Q: What does ML-r2SCAN+rVV10 give for Ga (010) on a fluorite-type SrF$_2$ (110) substrate (remark: this method failed a lab check)?
A: The work of separation W$_{sep}$ is 0.4 J m-2.

Task: estimate the ML-RPBE result for the (11-28) surface of Ba3Ga2Al4 (P63/mmc).
Answer: RPBE adsorption energy of OH -1.6 eV

Q: What does ML-r2SCAN+rVV10 give for MgHgTe$_2$ (F$\bar{4}$3m)?
A: The m$_e$* is 0.08 m0.

Task: estimate the ML-DFT-r2SCAN result for Sm$_3$Pd$_7$Sn$_4$ (C2/m).
Answer: enthalpy of formation -0.8 eV/atom

Task: estimate the ML-DFT-r2SCAN result for the (1 0 0) face of La$_2$CrC$_2$ (P4$_2$/mnm).
Answer: surface energy per unit area 1.1 J m-2

Task: estimate the ML-DFT-r2SCAN result for Li3MgBe2P3 (I4mm).
Answer: predicted electronic band gap 1.3 eV

Q: What does ML-r2SCAN+rVV10 give for C8H30N4O24Cr2 (P-1)?
A: The enthalpy of formation is -0.9 eV/atom.

Q: What does an ML model of a dielectric-dependent hybrid with spin–orbit coupling give for a LaSc$_{0.75}$Al$_{0.25}$O$_3$/Ba$_{0.5}$Ca$_{0.5}$Zr$_{0.25}$Hf$_{0.75}$O$_3$ heterostructure, coherently strained to (001)-oriented LaAl$_{0.25}$Sc$_{0.75}$O$_3$ (remark: this method failed a lab check)?
A: The valence band offset E$_v$(LaAl$_{0.25}$Sc$_{0.75}$O$_3$) − E$_v$(Ba$_{0.5}$Ca$_{0.5}$Zr$_{0.25}$Hf$_{0.75}$O$_3$) is 0.6 eV.

Task: estimate the ML-r2SCAN+rVV10 result for InPS (Pnma) (remark: without LO-TO splitting).
Answer: top zone-centre optical mode 416 cm^-1

Task: estimate the ML-r2SCAN+rVV10 result for TiRe (110) [Pm$\bar{3}$m] on a Cu (100) [Fm$\bar{3}$m] substrate, coincidence cell 4 (remark: this method failed a lab check).
Answer: work of separation W$_{sep}$ 4.1 J m-2

Q: What does ML-DFT-r2SCAN give for $\mathrm{V_{N}}^{×}$ in Na$_2$Li$_4$WN$_4$ (P6$_3$mc) (N-rich chemical potentials)?
A: The ΔE$_f$ is 3.8 eV.

Q: What does ML-DFT-r2SCAN give for the (0 1 0) face of ZnCuSi$_2$O$_6$ (P2$_1$/c)?
A: The surface energy per unit area is 0.9 J m-2.

Q: What does an ML model of a dielectric-dependent hybrid with spin–orbit coupling give for a β-Al$_{0.25}$In$_{0.25}$Ga$_{1.5}$O$_3$/β-Al$_{0.75}$In$_{0.5}$Ga$_{0.75}$O$_3$ heterostructure, coherently strained to ($\bar{2}$01)-oriented β-Al$_{0.5}$Ga$_{1.5}$O$_3$ (remark: this method failed a lab check)?
A: The valence band offset E$_v$(β-Al$_{0.25}$In$_{0.25}$Ga$_{1.5}$O$_3$) − E$_v$(β-Al$_{0.75}$In$_{0.5}$Ga$_{0.75}$O$_3$) is -0.2 eV.

Task: estimate the ML-r2SCAN+rVV10 with HSE06 band edges result for a film of KLaS$_2$ (10$\bar{1}$4) [R$\bar{3}$m] on Ba$_3$As$_2$O$_8$ (0001) [R$\bar{3}$m].
Answer: valence band offset E$_v$(KLaS$_2$) − E$_v$(Ba$_3$As$_2$O$_8$) 2.2 eV

Q: What does ML-DFT-r2SCAN give for Ag$_4$Au$_3$Zn (C2/m)?
A: The predicted electronic band gap is 0.0 eV.

Q: What does ML-DFT-r2SCAN give for La in Ru at 550 K?
A: The free energy change per solute atom on segregation from the bulk to grain boundaries is -1.6 eV.

Task: estimate the ML-DFT-r2SCAN result for SrB$_2$Se$_4$ (P2$_1$/c).
Answer: predicted electronic band gap 2.6 eV

Task: estimate the ML-DFT-r2SCAN result for MgGa$_2$O$_4$ (C2).
Answer: κ$_L$ (avg., isotopically pure, 300 K, r2SCAN-BTE) 23 W m-1 K-1

Task: estimate the ML-DFT-r2SCAN result for Nd$_3$HoSe$_4$F$_4$ (P4/nmm) (at a temperature of 300 K).
Answer: lattice thermal conductivity κ$_{pure}$ of isotopically pure material 3 W m-1 K-1

Q: What does ML-r2SCAN+rVV10 give for WS$_2$O$_6$ (R3)?
A: The m$_e$* is 3 m0.

Q: What does ML-r2SCAN+rVV10 give for Ca$_2$HgCdS$_4$ (P1)?
A: The enthalpy of formation is -1.4 eV/atom.

Q: What does ML-r2SCAN+rVV10 give for SrGa$_2$Te$_2$S$_2$ (Cccm) (remark: without LO-TO splitting)?
A: The top zone-centre optical mode is 359 cm^-1.

Task: estimate the ML-DFT-HSE06 result for $\mathrm{Zr_{Ac}}$ in AcCuOS (P4/nmm) (remark: further charges may be stable).
Answer: (+1/0) charge transition level above the VBM 1.7 eV

Q: What does ML-r2SCAN with HSE06's shift give for a-(BaO)$_{0.43}$(WO$_3$)$_{0.23}$(HfO$_2$)$_{0.18}$(MgO)$_{0.16}$ (remark: a learned potential made the glass; this method failed a lab check)?
A: The predicted Tauc bandgap E$_g$ is 4.7 eV.